Estimates for ideal, clean interfaces

1. cubic LuPd(111)/cubic Ge(100) stack: estimated r2SCAN+rVV10 (remark: this method failed a lab check: work of separation) work of separation W_sep 2.65 J m⁻²
2. cubic TmAu(111)/tetragonal FeGa3(111) stack: estimated r2SCAN+rVV10 (remark: this method failed a lab check: work of separation) work of separation W_sep 2.65 J m⁻²